Estimated by a model fitted to DFT

{"formula": "TaSi2(0001) (P6422) on Ti2AlC(0001) (P63/mmc)", "xc": "estimated r²SCAN+rVV10", "work of separation [J m-2]": 4.9}
{"formula": "Ta2AlC(0001) (P63/mmc) on SmRh(111) (Pm-3m)", "xc": "estimated r²SCAN+rVV10", "work of separation [J m-2]": 4.1}